crystal  symmetry  theory  estimated band gap [eV]
O<sub>7</sub>W<sub>2</sub>Zr  P6<sub>3</sub>mc  ML-r2SCAN+rVV10  0.00
Au<sub>2</sub>MnSn<sub>3</sub>  C222<sub>1</sub>  ML-r²SCAN  0.00
K2CaF6  P21  ML-r2SCAN+rVV10  2.22
As<sub>2</sub>HgO<sub>12</sub>Sb<sub>2</sub>Sr  P312  ML-r²SCAN  2.47